{"formula": "Co1 Ge2 Se1 Zn1", "sg": "#160", "xc": "ML-DFT (r2SCAN)", "ε_2 at 0.5 eV excluding the intraband (Drude) term": 24}
{"formula": "CuAlAu4Zn2", "sg": "I4/mcm", "xc": "ML-DFT (r2SCAN)", "ε_2 at 0.5 eV excluding the intraband (Drude) term": 65}
{"formula": "Fe8 Rh4 Ti3 Zn9", "sg": "#35", "xc": "ML-DFT (r2SCAN)", "ε_2 at 0.5 eV excluding the intraband (Drude) term": 76}
{"formula": "Ir3 Sc2 Si2", "sg": "#55", "xc": "ML-DFT (r2SCAN)", "ε_2 at 0.5 eV excluding the intraband (Drude) term": 23}
{"formula": "Co6 Sn5 Y3", "sg": "#71", "xc": "ML-DFT (r2SCAN)", "ε_2 at 0.5 eV excluding the intraband (Drude) term": 56}
{"formula": "Ba1 In1 Si2", "sg": "#63", "xc": "ML-DFT (r2SCAN)", "ε_2 at 0.5 eV excluding the intraband (Drude) term": 31}
{"formula": "Al1 Ge1 Pt3", "sg": "#129", "xc": "ML-DFT (r2SCAN)", "ε_2 at 0.5 eV excluding the intraband (Drude) term": 26}
{"formula": "Ca3 Pd2 Sn1", "sg": "#123", "xc": "ML-DFT (r2SCAN)", "ε_2 at 0.5 eV excluding the intraband (Drude) term": 45}
{"formula": "Be3 N1 Sc3", "sg": "#227", "xc": "ML-DFT (r2SCAN)", "ε_2 at 0.5 eV excluding the intraband (Drude) term": 55}
{"formula": "CaThAgZn", "sg": "F-43m", "xc": "ML-DFT (r2SCAN)", "ε_2 at 0.5 eV excluding the intraband (Drude) term": 74}
{"formula": "Sr14Ca4Sc2ZnPdRh2", "sg": "P1", "xc": "ML-DFT (r2SCAN)", "ε_2 at 0.5 eV excluding the intraband (Drude) term": 69}
{"formula": "Au2 Si1 Sr1 Zr1", "sg": "#129", "xc": "ML-DFT (r2SCAN)", "ε_2 at 0.5 eV excluding the intraband (Drude) term": 41}
{"formula": "Hf1 Ni2 Si2", "sg": "#139", "xc": "ML-DFT (r2SCAN)", "ε_2 at 0.5 eV excluding the intraband (Drude) term": 33}
{"formula": "SrSc2Zn", "sg": "P4/mmm", "xc": "ML-DFT (r2SCAN)", "ε_2 at 0.5 eV excluding the intraband (Drude) term": 49}
{"formula": "In6 Mg25 Mn4 Sn6 Zn2", "sg": "#187", "xc": "ML-DFT (r2SCAN)", "ε_2 at 0.5 eV excluding the intraband (Drude) term": 90}
{"formula": "Al15Mg", "sg": "P4/mmm", "xc": "ML-DFT (r2SCAN)", "ε_2 at 0.5 eV excluding the intraband (Drude) term": 188}